These calculated values have been blurred a little, so none is exact.

The approximate DFT-HSE06 data give the metastable transition level above valence band (+3/+2) for carbon replacing oxygen adjacent to a missing oxygen atom in sapphire (aluminium oxide) as 2.08 eV.
The top of the highest hop in which the guest moves obtained with approximate DFT-r2SCAN for migration of the Ge_Cu–V_Cu pair in copper (Fm-3m, #225, fcc) is about 0.52 eV.
This section concerns Ge on Si's site next to interstitial H in diamond cubic Si (Fd-3m), whose metastable transition level above valence band (0/-1) in approximate DFT-r2SCAN is about -0.1 eV.
Within approximate DFT-r2SCAN, the top of the highest hop in which the guest moves for migration of the Sb_As–V_As pair in aluminium arsenide (F-43m, #216, zinc-blende, singly positive) (remark: The lowest form's or the saddle's largest moves, in the smaller cell and then in HSE06, add up to over 0.8 Å, so HSE06's value is less sure) comes to about 2.48 eV.
For the lowest energy found relative to the nearest pair (charge +2, 4.5 Å apart) for Ge on Ga's site next to Sn on Ga's site in wurtzite GaN (P63mc), the approximate DFT-r2SCAN value is about -0.10 eV.
Question: For manganese sitting on gallium or indium sites where the In0.25Ga0.75N layer meets the underlying GaN(0001) (2.85×10¹⁴ per cm²) (remark: a nearly equal site gives another shift), what is the energy relative to the main interface site (in place of Ga, in the second atomic layer of In0.25Ga0.75N) in approximate DFT-r2SCAN? Answer: about 0.0 eV.
Density functional theory with approximate DFT-r2SCAN puts the migration barrier (in all three dimensions) for Sn migration by the interstitial mechanism in Ge (Fd-3m, diamond-cubic, charge +2) at about 1.25 eV.
